Estimated by a model fitted to DFT

Compound & Method & Remark & Result \\
\hline
film of MoC (11$\bar{2}$0) on Ag (100) & ML-estimated r2SCAN+rVV10 & - & separation work 2.59 J m⁻² \\
film of Cu$_{2}$CdGeTe$_{4}$ (001) on ZnTe (100) & ML-estimated r2SCAN+rVV10 & - & separation work 0.71 J m⁻² \\
film of W$_{2}$B (101) on Ge (100) & ML-estimated r2SCAN+rVV10 & this method failed a lab check: work of separation & separation work 3.24 J m⁻² \\
I-42m V3S(101) on C2/c Nb2O5(001) & ML-estimated r2SCAN+rVV10 & this method failed a lab check: work of separation & separation work 2.21 J m⁻² \\
film of ThNiSn (110) on Bi$_{2}$S$_{3}$ (100) & ML-estimated r2SCAN+rVV10 & - & separation work 1.65 J m⁻² \\
film of MgO (100) on ScF$_{3}$ (110) & ML-estimated r2SCAN+rVV10 & - & separation work 0.47 J m⁻² \\
film of Ag$_{2}$F (10$\bar{1}$0) on La$_{4}$Ti$_{3}$O$_{12}$ (01$\bar{1}$2) & ML-estimated r2SCAN+rVV10 & this method failed a lab check: work of separation & separation work 1.37 J m⁻² \\
film of Sr$_{3}$SnO (100) on Pd$_{7}$Se$_{2}$ (10$\bar{1}$) & ML-estimated r2SCAN+rVV10 & - & separation work 2.42 J m⁻² \\
film of YbHg (111) on Y$_{2}$BiO$_{2}$ (103) & ML-estimated r2SCAN+rVV10 & - & separation work 1.36 J m⁻² \\
Pa-3 CuS2(110) on Pnma LaYO3(100) & ML-estimated r2SCAN+rVV10 & this method failed a lab check: work of separation & separation work 1.24 J m⁻² \\
Ir (001) deposited on MoN-terminated MoN (11$\bar{2}$0) & ML-estimated r2SCAN+rVV10 & this method has passed no lab check, and failed one on pairs that react & ideal work of separation (W$_{sep}$) 4.43 J m⁻² \\
film of YB$_{6}$ (111) on MoC (10$\bar{1}$1) & ML-estimated r2SCAN+rVV10 & - & separation work 3.04 J m⁻² \\
film of SnF$_{3}$ (100) on RuTe$_{2}$ (100) & ML-estimated r2SCAN+rVV10 & - & separation work 0.54 J m⁻² \\
film of TaSb$_{2}$ (10$\bar{1}$) on LaCu$_{2}$ (0001) & ML-estimated r2SCAN+rVV10 & - & separation work 2.04 J m⁻² \\
Fe (110) deposited on Mo$_{2}$N (100) & ML-estimated r2SCAN+rVV10 & this method has passed no lab check, and failed one on pairs that react & ideal work of separation (W$_{sep}$) 4.05 J m⁻² \\
film of TmAu (111) on Nb$_{4}$O$_{5}$ (201) & ML-estimated r2SCAN+rVV10 & - & separation work 2.16 J m⁻² \\
AgMg(110) on NiSi2(111) (fluorite structure) & ML-estimated r2SCAN+rVV10 & this method has passed no lab check, and failed one on pairs that react & ideal work of separation (W$_{sep}$) 2.08 J m⁻² \\
P-6m2 WC(10-11) on Pnma SrNbO3(100) & ML-estimated r2SCAN+rVV10 & - & separation work 2.63 J m⁻² \\
film of LiGa (100) on LaPd$_{3}$ (111) & ML-estimated r2SCAN+rVV10 & - & separation work 2.02 J m⁻² \\
R-3m Ti8C5(0001) on P63/mmc AlTi4N3(0001) & ML-estimated r2SCAN+rVV10 & - & separation work 6.01 J m⁻² \\
film of HfB$_{2}$ (0001) on Hf (0001) & ML-estimated r2SCAN+rVV10 & - & separation work 8.15 J m⁻² \\
film of Ag (100) on Ni$_{3}$Se$_{2}$ (01$\bar{1}$2) & ML-estimated r2SCAN+rVV10 & - & separation work 0.94 J m⁻² \\
film of LiPd (0001) on Ta$_{2}$B (001) & ML-estimated r2SCAN+rVV10 & - & separation work 4.26 J m⁻² \\
Pb (111) deposited on ZrN (001) & ML-estimated r2SCAN+rVV10 & this method has passed no lab check, and failed one on pairs that react & ideal work of separation (W$_{sep}$) 1.22 J m⁻² \\
film of Ba$_{2}$BiSbO$_{6}$ (10$\bar{1}$4) on ScNiBi (110) & ML-estimated r2SCAN+rVV10 & - & separation work 2.02 J m⁻² \\
I4/mmm Y2BiO2(101) on R-3m PtTe(0001) & ML-estimated r2SCAN+rVV10 & - & separation work 0.86 J m⁻² \\
film of Nb$_{3}$Ge (110) on Ni$_{3}$Si (100) & ML-estimated r2SCAN+rVV10 & - & separation work 4.8 J m⁻² \\
film of TiSi$_{2}$ (111) [Fddd] on PtGe$_{2}$ (010) & ML-estimated r2SCAN+rVV10 & - & separation work 1.97 J m⁻² \\
film of Nb$_{2}$B$_{3}$ (111) on Re (10$\bar{1}$1) & ML-estimated r2SCAN+rVV10 & - & separation work 5 J m⁻² \\
film of TmAu (100) on HfS$_{2}$ (0001) & ML-estimated r2SCAN+rVV10 & this method failed a lab check: work of separation & separation work 1.81 J m⁻² \\
Pm-3n Nb3Sn(100) on Fd-3m ZrMo2(110) & ML-estimated r2SCAN+rVV10 & - & separation work 4.18 J m⁻² \\
film of W$_{5}$Si$_{3}$ (101) on NbB (010) & ML-estimated r2SCAN+rVV10 & - & separation work 4.71 J m⁻² \\